monolayer BiOI on IrO2(110) by ML-r2SCAN+rVV10 with HSE06 band edges (remark: this method failed a lab check) → electron injection barrier 0.02 eV
MgCrScO4 (Pmc21) by ML-r2SCAN+U → enthalpy of formation -3.11 eV/atom
Be6Zn4H10W20O15 (P-1) by ML-r2SCAN+rVV10 → G 75 GPa
TiNbIn (P63/mmc) by ML-r²SCAN → plasma frequency 2.82 eV
ScNiBi(110)/tetragonal BaTiO3(110) by ML-r2SCAN+rVV10 (remark: this method failed a lab check) → work of separation per unit area 1.72 J m⁻²
Lu on O-terminated diamond(001) by ML-r²SCAN → interfacial energy σ -7.10 J m⁻²
a-Al13.9Te12.1Zr7.5Si2.1O64.3 by ML-r2SCAN+rVV10 (remark: a learned potential made the glass) → Young's modulus 83 GPa
RbLiZrS3 (Cmcm) by ML-GW (G₀W₀@r2SCAN) → predicted bandgap energy 2.87 eV